ML estimates for materials that may not exist (not first-principles results)

Compound, Space group, Case, Theory, Remark, Result
monoclinic AlO4Ta, No. 12, Cl substituting for O, ML-r2SCAN with HSE06 band edges, further charges may be stable, (0/+1) thermodynamic transition level above the valence band edge 4.74 eV
triclinic Al8As16BiGa7, No. 1, -, ML-HSEsol, -, predicted band gap Eg 0.68 eV
cubic BaS, No. 225, "interstitial S, in the growth that favours it most", ML-r2SCAN+rVV10 with HSE06 band edges, further charges may be stable, formation energy (EF = Eg/2) 1.21 eV
amorphous GeSbSe (atomic ratio Ge:Sb:Se = 25:25:50), -, -, ML-r2SCAN+rVV10, a learned potential made the glass, Young's modulus 24.1 GPa
In22Si3Ge9, Amm2, "neutral In vacancy, In-rich", ML-DFT-PBEsol, -, E_form 0.21 eV
monoclinic CLa6P2Se3 (10-1), No. 12, -, ML-DFT-PBEsol, -, work function 2.72 eV
tetragonal O2Ti, No. 141, vanadium substituting for Ti, ML-DFT-HSE06, further charges may be stable, (-1/0) thermodynamic transition level above the valence band edge 2.72 eV
hexagonal Br2Hf2Se, No. 194, -, ML-r2SCAN+D4, -, bulk elastic modulus 40.9 GPa
trigonal CaGeO8V2, No. 147, -, ML-DFT-r2SCAN, -, CBM effective mass 4.4 mₑ
monoclinic GaInRe2Si2, No. 5, -, ML-HSEsol, -, predicted band gap Eg 0.81 eV
monolayer α-In2Se3 (octahedral In down) on NiAl(110), -, -, ML-r2SCAN+rVV10, -, ideal work of separation (unrelaxed) 2.31 J/m^2
AlGaN2(10-10) with a Ta2Co overlayer, -, -, ML-DFT-r2SCAN, -, interfacial energy per unit area (γ_int) 1.22 J/m^2
rhombohedral Cd14Ga3Y2, No. 166, "neutral Cd vacancy defect, Cd-rich", ML-DFT-r2SCAN, -, E_form 0.12 eV
bilayer YCI, -, -, ML-r2SCAN+rVV10, this method failed a lab check, work of adhesion (Wad) 0.238 J/m^2
orthorhombic Ca4Sb4Sn (131), No. 65, -, an ML model of the study of adsorption in HSE06 (starting from r2SCAN+rVV10's structures), -, E_ads(O) from HSE06 -0.41 eV
monoclinic BiO4Sm (130), No. 15, -, ML-r2SCAN+rVV10, -, surface energy σ 1.22 J/m^2
RuCu4Zn5, P1, -, ML-DFT-r2SCAN, -, predicted band gap Eg 0.00 eV
tetragonal Li2Mg5S6, No. 137, N substituting for S, ML-DFT-HSE06, further charges may be stable, (-1/0) thermodynamic transition level above the valence band edge 1.29 eV
tetragonal InKSc3Te11Y3, No. 119, -, ML-DFT-HSE06, -, predicted band gap Eg 0.92 eV
tetragonal BeNi12O2Os, No. 123, -, ML-DFT-r2SCAN, -, bulk elastic modulus 216 GPa
Yb7Zr5Ni21Pd15, P-4, (101) surface, ML-DFT-r2SCAN, -, work function 3.96 eV
"amorphous La-Na-Si-O-N (cation ratio La:Na:Si = 71:23:6, N/(N+O) = 0.18)", -, -, ML-r2SCAN+rVV10, a learned potential made the glass, Young's modulus 67 GPa
orthorhombic Ge6Mn6Sc, No. 38, "neutral Sc vacancy defect, Sc-rich", ML-DFT-r2SCAN, -, E_form 3.19 eV
orthorhombic Al3CuEr2Pt3, No. 25, -, ML-DFT-r2SCAN, -, modulus of rigidity (G) 40.4 GPa